Estimates from a network trained on simulations for possibly hypothetical materials (not calculations):

ML-DFT (r2SCAN) gives Ni5ZrAl6 in Cmmm (remark: probably metallic, and in good metals electrons carry most of the heat) a minimum phonon thermal conductivity of 1.43 W/m·K.
ML-DFT (r2SCAN) predicts that ScZr5Al2 in Pbam (remark: probably metallic, and in good metals electrons carry most of the heat) has a minimum phonon thermal conductivity of 0.86 W/m·K.
ML-r2SCAN+rVV10 gives K3Sc3H8C16S9 in P63/mmc a minimum phonon thermal conductivity of 0.98 W/m·K.
ML-DFT (r2SCAN) gives Pd8InAl2 in C2/m (remark: probably metallic, and in good metals electrons carry most of the heat) a minimum phonon thermal conductivity of 0.811 W/m·K.
ML-DFT (r2SCAN) gives Sc2Pd3Al2 in C2/m (remark: probably metallic, and in good metals electrons carry most of the heat) a minimum phonon thermal conductivity of 0.87 W/m·K.
ML-DFT (r2SCAN) predicts that Lu2MnGa10 in I4/mmm (remark: probably metallic, and in good metals electrons carry most of the heat) has a minimum phonon thermal conductivity of 0.635 W/m·K.
ML-r2SCAN+U predicts that Ca3Fe2Zr2SiO12 in I41/acd has a minimum phonon thermal conductivity of 1.55 W/m·K.
ML-DFT (r2SCAN) predicts that ScRh2SnSi in P4/nmm (remark: probably metallic, and in good metals electrons carry most of the heat) has a minimum phonon thermal conductivity of 0.84 W/m·K.
ML-DFT (r2SCAN) predicts that CeMn3CdCu4Pt3 in F-43m (remark: probably metallic, and in good metals electrons carry most of the heat) has a minimum phonon thermal conductivity of 0.720 W/m·K.
ML-DFT (r2SCAN) predicts that VNi12Sb3 in P4/mmm (remark: probably metallic, and in good metals electrons carry most of the heat) has a minimum phonon thermal conductivity of 1.17 W/m·K.
ML-DFT (r2SCAN) predicts that La2Ru3In in R-3m (remark: probably metallic, and in good metals electrons carry most of the heat) has a minimum phonon thermal conductivity of 0.555 W/m·K.
ML-DFT (r2SCAN) gives ScTcFe in Imma (remark: probably metallic, and in good metals electrons carry most of the heat) a minimum phonon thermal conductivity of 0.99 W/m·K.
ML-r2SCAN+rVV10 predicts that Ba2MnHfSe5 in Cmc21 has a minimum phonon thermal conductivity of 0.446 W/m·K.
ML-DFT (r2SCAN) predicts that Y4RuSi2O9F6 in Cmcm has a minimum phonon thermal conductivity of 1.49 W/m·K.
ML-DFT (r2SCAN) gives Pb5Zr4TiO15 in P1 a minimum phonon thermal conductivity of 0.95 W/m·K.
ML-DFT (r2SCAN) gives Sm4Al3GaC4O4 in P2/c a minimum phonon thermal conductivity of 1.42 W/m·K.